Neural-network predictions for materials that may not exist.

crystal	symmetry	case	theory	result
CoSr2Si2O7	C2/c	evaluated at temperature T = 300 K	ML-r2SCAN+U	lattice thermal conductivity without isotope scattering 2.49 W/(m K)
Cs15Si2SnAs9	I222	-	ML-r2SCAN	isotopically pure average lattice thermal conductivity at room temperature (r2SCAN, BTE) 0.274 W/(m K)
Zn2CoCr3S8	R-3m	at 300 K	ML-r2SCAN	lattice thermal conductivity without isotope scattering 22.6 W/(m K)
CaLi2SnS4	P-42m	-	ML-r2SCAN	isotopically pure average lattice thermal conductivity at room temperature (r2SCAN, BTE) 4.0 W/(m K)
Ba3GaN3	P63/m	at 300 K	ML-r2SCAN	lattice thermal conductivity without isotope scattering 2.33 W/(m K)
CaCu2GeTe2O2	C2	-	ML-r2SCAN+rVV10	isotopically pure average lattice thermal conductivity at room temperature (r2SCAN, BTE) 1.56 W/(m K)
TlOs(SO4)2	C2/m	temperature: 300	ML-r2SCAN	isotopically pure average lattice thermal conductivity at room temperature (r2SCAN, BTE) 1.08 W/(m K)
SrZrN2	R-3m	-	ML-r2SCAN	isotopically pure average lattice thermal conductivity at room temperature (r2SCAN, BTE) 5.3 W/(m K)
NiV2Al2MnF12	P-31m	evaluated at temperature T = 300 K	ML-r2SCAN+U	lattice thermal conductivity without isotope scattering 5.8 W/(m K)
BeHfSiCN2	P3	temperature: 300	ML-r2SCAN	isotopically pure average lattice thermal conductivity at room temperature (r2SCAN, BTE) 18.6 W/(m K)
MgY2F8	C2/m	-	ML-r2SCAN+rVV10	isotopically pure average lattice thermal conductivity at room temperature (r2SCAN, BTE) 4.4 W/(m K)
Nb2S9	P-1	evaluated at temperature T = 300 K	ML-r2SCAN+rVV10	lattice thermal conductivity without isotope scattering 2.61 W/(m K)
Ag3Hg(AsO4)Te	P213	at 300 K	ML-r2SCAN	lattice thermal conductivity without isotope scattering 0.47 W/(m K)
HgAg48S23	Amm2	evaluated at temperature T = 300 K	ML-r2SCAN+rVV10	lattice thermal conductivity without isotope scattering 0.320 W/(m K)
ZnSnN2	Pna21	temperature: 300	ML-r2SCAN	isotopically pure average lattice thermal conductivity at room temperature (r2SCAN, BTE) 54 W/(m K)
HfGeBr3Cl3	R3	temperature: 300	ML-r2SCAN	isotopically pure average lattice thermal conductivity at room temperature (r2SCAN, BTE) 0.51 W/(m K)
CdBeSi2P4	I-4	evaluated at temperature T = 300 K	ML-r2SCAN	lattice thermal conductivity without isotope scattering 21.0 W/(m K)
B6H5C3O2	P-1	-	ML-r2SCAN	isotopically pure average lattice thermal conductivity at room temperature (r2SCAN, BTE) 4.9 W/(m K)
Sc2GeSe4S6	Pnma	temperature: 300	ML-r2SCAN	isotopically pure average lattice thermal conductivity at room temperature (r2SCAN, BTE) 1.47 W/(m K)
SrBaPbSe3	I4mm	temperature: 300	ML-r2SCAN+rVV10	isotopically pure average lattice thermal conductivity at room temperature (r2SCAN, BTE) 2.07 W/(m K)
Ga2CO	I-42d	at 300 K	ML-r2SCAN	lattice thermal conductivity without isotope scattering 25.4 W/(m K)
BaZnCl4	P-6m2	-	ML-r2SCAN+rVV10	isotopically pure average lattice thermal conductivity at room temperature (r2SCAN, BTE) 0.67 W/(m K)
SnAlAgTe4	I-4	evaluated at temperature T = 300 K	ML-r2SCAN+rVV10	lattice thermal conductivity without isotope scattering 2.19 W/(m K)
Ga2Mg3Se6	R3	-	ML-r2SCAN+rVV10	isotopically pure average lattice thermal conductivity at room temperature (r2SCAN, BTE) 4.5 W/(m K)
Mg3SrO4	P-62c	-	ML-r2SCAN	isotopically pure average lattice thermal conductivity at room temperature (r2SCAN, BTE) 7.0 W/(m K)
SnSr9Ge2O3	Pm	temperature: 300	ML-r2SCAN	isotopically pure average lattice thermal conductivity at room temperature (r2SCAN, BTE) 1.03 W/(m K)
SnMgP2	Pca21	-	ML-r2SCAN	isotopically pure average lattice thermal conductivity at room temperature (r2SCAN, BTE) 17.5 W/(m K)
ordered Ge0.5Si0.5Se2	Pc	-	ML-r2SCAN+rVV10	isotopically pure average lattice thermal conductivity at room temperature (r2SCAN, BTE) 2.66 W/(m K)
RuAsP	P212121	temperature: 300	ML-r2SCAN+rVV10	isotopically pure average lattice thermal conductivity at room temperature (r2SCAN, BTE) 29.7 W/(m K)
Th2BiLa2O3NTe	Pm	temperature: 300	ML-r2SCAN	isotopically pure average lattice thermal conductivity at room temperature (r2SCAN, BTE) 5.5 W/(m K)
BiBaO3	Pnnm	-	ML-r2SCAN	isotopically pure average lattice thermal conductivity at room temperature (r2SCAN, BTE) 1.42 W/(m K)
Cr8Sr3Ra9O20	C2	evaluated at temperature T = 300 K	ML-r2SCAN	lattice thermal conductivity without isotope scattering 1.99 W/(m K)